* monoclinic PdAuTe4 [P2/m]: ML-r²SCAN+rVV10 formation energy -0.19 eV/atom
* orthorhombic W6O13 [Fmmm], (001) surface plane: ML-r2SCAN surface energy 1.31 J/m2
* film of SbY on a-Al2O3, with 2 interfacial O atoms per nm²: ML-r2SCAN (remark: a learned potential made the glass) unrelaxed work of separation 2.36 J/m²
* amorphous Fe81B14Zr5 oxynitride with 42% N: ML-r²SCAN+rVV10 (remark: a learned potential made the glass) formation energy -1.27 eV/atom